Estimated by a model fitted to DFT

B on Al's site next to interstitial Cr in alpha-Al2O3 (space group R-3c) was studied in ML-predicted HSE06 (remark: shallow levels aren't counted), where its double donor level (+1/+2) above Ev equals 3.66 eV. A silver atom occupying a gallium lattice site neighboring a molybdenum atom occupying a gallium lattice site in GaSb (gallium(III) antimonide) was studied in surrogate HSE06 (remark: shallow levels aren't counted), where its donor level (0/+1) above Ev equals 0 eV. Within estimated HSE06, a lithium atom occupying a gallium lattice site neighboring the oxygen interstitial in GaN (gallium mononitride) (remark: shallow levels aren't counted) is found to have a double donor level (+1/+2) above Ev of 0.02 eV. A barium atom occupying a zirconium lattice site neighboring a calcium atom occupying a zirconium lattice site in m-zirconium(IV) oxide was studied in ML-estimated HSE06 (remark: shallow levels aren't counted), where its transition level (−2/0) above Ev equals 1.53 eV. Zr on Mo's site next to interstitial O in 2H-MoS2 (space group P63/mmc) was studied in surrogate HSE06 (remark: shallow levels aren't counted), where its acceptor level (−1/0) above Ev equals 0.08 eV. Within surrogate HSE06, a germanium atom occupying a boron lattice site neighboring a strontium atom occupying a boron lattice site in hexagonal boron nitride (remark: shallow levels aren't counted) is found to have a double acceptor level (−2/−1) above Ev of 4.13 eV. Within ML-estimated HSE06, a missing carbon atom neighboring the iron interstitial in 3C-carborundum (space group F-43m) (remark: shallow levels aren't counted) is found to have a double donor level (+1/+2) above Ev of 1.34 eV. Within ML-HSE06, a scandium atom occupying a gallium lattice site neighboring a missing phosphorus atom in GaP (gallium monophosphide) (remark: shallow levels aren't counted) is found to have a donor level (0/+1) above Ev of 1.06 eV. Within estimated HSE06, an indium atom occupying a hafnium lattice site neighboring an oxygen self-interstitial in monoclinic hafnium(IV) oxide (remark: shallow levels aren't counted) is found to have a double donor level (+1/+2) above Ev of 0.34 eV. In on Si's site next to Lu on Zr's site in ZrSiO4 (space group I41/amd) was studied in ML-predicted HSE06 (remark: shallow levels aren't counted), where its donor level (0/+1) above Ev equals 0.18 eV. Within ML-HSE06, a hafnium atom occupying a silicon lattice site neighboring a selenium atom occupying an oxygen lattice site in alpha-quartz silicon(IV) oxide (remark: shallow levels aren't counted) is found to have a double acceptor level (−2/−1) above Ev of 7.27 eV. Within ML-estimated HSE06, a missing nitrogen atom neighboring the chromium interstitial in AlN (aluminium nitride) (remark: shallow levels aren't counted) is found to have a double acceptor level (−2/−1) above Ev of 5.44 eV. A lithium atom occupying an indium lattice site neighboring the cobalt interstitial in CuAu-I ordered As2GaIn (alloy in an ordered configuration) was studied in ML-predicted HSE06 (remark: shallow levels aren't counted), where its acceptor level (−1/0) above Ev equals 0.55 eV. A calcium atom occupying a germanium lattice site neighboring an indium atom occupying a germanium lattice site in zincblende GeSi (alloy in an ordered configuration) was studied in estimated HSE06 (remark: shallow levels aren't counted), where its acceptor level (−1/0) above Ev equals 0.24 eV. A lithium atom occupying a zinc lattice site neighboring a magnesium atom occupying a zinc lattice site in ZnSe (zinc monoselenide) was studied in surrogate HSE06 (remark: shallow levels aren't counted), where its acceptor level (−1/0) above Ev equals 0.01 eV. Within ML-estimated HSE06, P on O's site next to interstitial N in cubic Sc2O3 (space group Ia-3) (remark: shallow levels aren't counted) is found to have a transition level (−2/0) above Ev of 3.75 eV. Within ML-predicted HSE06, Li on Si's site next to a vacancy of N in Si2N2O (space group Cmc21) (remark: shallow levels aren't counted) is found to have a transition level (−4/−3) above Ev of 6.21 eV. As on Ga's site next to P on As's site in zinc-blende GaAs (space group F-43m) was studied in ML-estimated HSE06 (remark: shallow levels aren't counted), where its double donor level (+1/+2) above Ev equals 0.25 eV. Within surrogate HSE06, a beryllium atom occupying an indium lattice site neighboring a magnesium atom occupying an indium lattice site in c-diindium trioxide (remark: shallow levels aren't counted) is found to have an acceptor level (−1/0) above Ev of 1.49 eV. A silver atom occupying a gallium lattice site neighboring a silicon atom occupying a gallium lattice site in beta-gallium sesquioxide (space group C2/m) was studied in surrogate HSE06 (remark: shallow levels aren't counted), where its acceptor level (−1/0) above Ev equals 1.64 eV. A manganese atom occupying a zinc lattice site neighboring a titanium atom occupying a zinc lattice site in zincblende zinc monosulfide was studied in ML-predicted HSE06 (remark: shallow levels aren't counted), where its acceptor level (−1/0) above Ev equals 2.73 eV. Within ML-predicted HSE06, a scandium atom occupying a cadmium lattice site neighboring the hydrogen interstitial in CdTe (cadmium(II) telluride) (remark: shallow levels aren't counted) is found to have a transition level (0/+2) above Ev of 0.9 eV. A lanthanum atom occupying a magnesium lattice site neighboring a nitrogen atom occupying an oxygen lattice site in MgO (magnesium monoxide) was studied in surrogate HSE06 (remark: shallow levels aren't counted), where its double donor level (+1/+2) above Ev equals 0.62 eV. A carbon atom occupying an oxygen lattice site neighboring a missing oxygen atom in zircon-type hafnium(IV) silicate was studied in estimated HSE06 (remark: shallow levels aren't counted), where its double donor level (+1/+2) above Ev equals 2.83 eV.